Surrogate-model predictions

| Formula | Theory | Remark | Work of separation [J/m²] |
|---|---|---|---|
| Sr(111) on PbWO4(001) | surrogate r2SCAN+rVV10 | this method failed a lab check: a work of adhesion's change between two substrates | 1.17 |
| MoGe2(001) [Pnma] on a KPrTe2(0001) [R-3m] substrate | surrogate r2SCAN+rVV10 | this method failed a lab check: work of separation | 0.51 |
| WSe2(0001) [P63/mmc] on a LuTaO4(010) [P2/c] substrate | surrogate r2SCAN+rVV10 | - | 0.28 |
| ThIr5(11-21) [P6/mmm] on a CaTi2O4(010) [Cmcm] substrate | surrogate r2SCAN+rVV10 | - | 2.94 |
| WN(10-10) [P-6m2] on an As2O5(100) [P212121] substrate | surrogate r2SCAN+rVV10 | this method failed a lab check: work of separation | 2.07 |
| Pm-3m TmIn3(111) on P63/mmc V2AlC(10-10) | surrogate r2SCAN+rVV10 | - | 1.86 |
| Nb3Si2(110) [P4/mbm] on a V5Si3(101) [I4/mcm] substrate | surrogate r2SCAN+rVV10 | - | 4.92 |
| Im-3m Cs(110) on Fm-3m Au(100) | surrogate r2SCAN+rVV10 | - | 1.22 |
| NiSb(10-11) [P63/mmc] on a Cu2ZnGeTe4(001) [I-4] substrate | surrogate r2SCAN+rVV10 | this method failed a lab check: work of separation | 1.66 |
| VTc(110) [Pm-3m] on an YPt3(111) [Pm-3m] substrate | surrogate r2SCAN+rVV10 | - | 4.17 |
| Pn-3m Ag2O(110) on I222 Ag2BaSnS4(001) | surrogate r2SCAN+rVV10 | - | 1 |
| Cu(001) on CaMoO4(001) (scheelite structure) | surrogate r2SCAN+rVV10 | this method failed a lab check: a work of adhesion's change between two substrates | 0.7 |
| I4/mmm HfH2(112) on I41md NbP(001) | surrogate r2SCAN+rVV10 | - | 3.69 |
| Fm-3m K2SiF6(111) on I4/mmm KAgO(101) | surrogate r2SCAN+rVV10 | - | 0.23 |
| MgCN2(01-12) [R-3m] on a RbCl(100) [Fm-3m] substrate | surrogate r2SCAN+rVV10 | - | 0.29 |
| Ti3AlC2(0001) [P63/mmc] on a Sn(100) [I41/amd] substrate | surrogate r2SCAN+rVV10 | - | 3.24 |
| IrO2(101) [P42/mnm] on a Ti2AlN(0001) [P63/mmc] substrate | surrogate r2SCAN+rVV10 | - | 6.33 |
| Ti8C5(0001) [R-3m] on an YIr2(111) [Fd-3m] substrate | surrogate r2SCAN+rVV10 | - | 4.09 |
| Fm-3m Cu(110) on Cmcm Ca3VN3(010) | surrogate r2SCAN+rVV10 | this method failed a lab check: work of separation | 1.47 |
| Au(001) on TiSi-terminated Ti5Si3(0001) | surrogate r2SCAN+rVV10 | this method has passed no lab check, and failed one on pairs that react | 2.77 |
| MgCu2(110) [Fd-3m] on a SrAg5(0001) [P6/mmm] substrate | surrogate r2SCAN+rVV10 | - | 2.16 |
| ScB2(11-20) [P6/mmm] on a PdSi(011) [Pnma] substrate | surrogate r2SCAN+rVV10 | - | 4.06 |
| Mo(110) [Im-3m] on a TlInS2(10-12) [P63/mmc] substrate | surrogate r2SCAN+rVV10 | this method failed a lab check: work of separation | 2.16 |
| Ga(010) on Sr-ended SrHfO3(101) (orthorhombic perovskite structure) | surrogate r2SCAN+rVV10 | this method failed a lab check: a work of adhesion's change between two substrates | 0.91 |
| Zr5Si3(0001) [P63/mcm] on a Ta2C(0001) [P-3m1] substrate | surrogate r2SCAN+rVV10 | - | 4.49 |
| Hf3Al3C5(0001) [P63/mmc] on a CdSe(0001)B [P63mc] substrate | surrogate r2SCAN+rVV10 | this method failed a lab check: work of separation | 1.98 |
| P21/c Pd7Se2(001) on Pm-3m LuPd(100) | surrogate r2SCAN+rVV10 | - | 4.26 |
| Ra(110) [Im-3m] on a BeO2H2(001) [P212121] substrate | surrogate r2SCAN+rVV10 | this method failed a lab check: work of separation | 0.49 |
| Im-3m W(110) on Pmmn Cu3Al(021) | surrogate r2SCAN+rVV10 | - | 4 |
| Fm-3m Pt(110) on Fm-3m Ca(100) | surrogate r2SCAN+rVV10 | - | 4.12 |
| TmTl(111) [Pm-3m] on a ThIr5(11-21) [P6/mmm] substrate | surrogate r2SCAN+rVV10 | - | 3.57 |
| Pm-3n V3Sb(110) on Pmmn Cu3Al(100) | surrogate r2SCAN+rVV10 | - | 4.03 |